# Properties predicted by machine learning for materials that may not exist

When V<sub>4</sub>GaSiC<sub>2</sub> (P-6m2, No. 187) is calculated with ML-DFT (r2SCAN), the free-carrier plasma frequency is 3.70 eV.
When LaRu<sub>2</sub>LiSn (C2/m, No. 12) is calculated with ML-DFT (r2SCAN), the free-carrier plasma frequency is 2.56 eV.
When AlZn<sub>3</sub>In<sub>12</sub>Sn<sub>8</sub> (Cmmm, No. 65) is calculated with ML-DFT (r2SCAN), the free-carrier plasma frequency is 6.53 eV.
When Ra<sub>2</sub>YTi<sub>3</sub>O<sub>8</sub> (P4/mmm, No. 123) is calculated with ML-r2SCAN+U, the free-carrier plasma frequency is 1.72 eV.
We ran ML-DFT (r2SCAN) on CaPd2Ag (P63/mmc) and found that its free-carrier plasma frequency is 4.63 eV.
When Cs<sub>15</sub>O<sub>4</sub>Te<sub>3</sub> (P6<sub>3</sub>/mmc, No. 194) is calculated with ML-DFT (r2SCAN), the free-carrier plasma frequency is 0.63 eV.
When Nb3Sb (P42/n) is calculated with ML-DFT (r2SCAN), the free-carrier plasma frequency is 1.67 eV.
When Y<sub>2</sub>RuO<sub>4</sub>F (I4/m, No. 87) is calculated with ML-DFT (r2SCAN), the free-carrier plasma frequency is 1.13 eV.